Estimated by a model fitted to DFT

At the ML-estimated r2SCAN+rVV10 level, monoclinic In6S7(100) grown on cubic SiGe(110) shows a work of separation (WoS) of 1.59 J m⁻².